formula & space group & theory & absorption of a small sphere in water (700 to 1350 nm) [μm²/μm³] \\
\hline
thulium palladium telluride Tm₆PdTe₂ & P6̄2m, hexagonal & ML-r²SCAN & 5.8 \\
W8Mo3 & C2/m & ML-r²SCAN & 5.3 \\
intermetallic Zr₃Ru₂Co & Cmmm, orthorhombic & ML-r²SCAN & 5.2 \\
intermetallic Ag₈Ga₂Zn & Cm, monoclinic & ML-r²SCAN & 2.4 \\
manganese gold niobium sulfide MnAuNbS₄ & Imma, orthorhombic & ML-r2SCAN+rVV10 & 6.9 \\
intermetallic Yb₂LaMg & P4mm, tetragonal & ML-r²SCAN & 5.4 \\
barium ruthenium silicide BaRu₂Si₂ & I4/mmm, tetragonal & ML-r²SCAN & 8.6 \\
Nd2Ir2ZnGa & Ibam & ML-r²SCAN & 4.7 \\
intermetallic TaNbMo₂ & F4̄3m, cubic & ML-r²SCAN & 4.0 \\
Pt3KO & Cmcm & ML-r²SCAN & 5.4 \\
calcium rhodium antimonide Ca₅Rh₂Sb & I4/mcm, tetragonal & ML-r²SCAN & 7.8 \\
ScTi5N3 & C2/m & ML-r²SCAN & 6.1 \\
BC₂Er₂ & C2/m, monoclinic & ML-r²SCAN & 12 \\
Cu₃Ge₆La₂MoNi & I4/mcm, tetragonal & ML-r²SCAN & 4.8 \\
Al15In5O4 & I4/mcm & ML-r²SCAN & 2.5 \\
silver zinc silicide Ag₇ZnSi₂ & I4/mmm, tetragonal & ML-r²SCAN & 2.9 \\